Machine-learning estimates, not calculations

When Co2FeAl(100) (Fm-3m) grown on SrMoO4(001) (I4_1/a) is calculated with ML-predicted r2SCAN+rVV10 (remark: this method failed a lab check: work of separation), the work of separation is 1.25 J/m².